Estimates, from a fitted model

Columns: ML-estimated formation energy [eV/atom]; ML-estimated thermal conductivity [W/mK]; ML-estimated melting point [kelvin]; ML-estimated volume per atom [Å³]
BaBi: -1.0 3.8 1361 42
CoSc2O4: -3.2 6.8 2392 11.6
Al3Na3K3TeH13: -0.40 1.8 776 15.7
GaNa3Si2O7: -2.7 2.5 1402 12.9
Os6Al31Hf2Lu3: -0.46 8 1809 16.4
HfBr4: -1.6 0.9 685 33
ErMn2S5: -1.3 1.7 1361 19.3
InSi4Au: -0.01 17 1018 19.4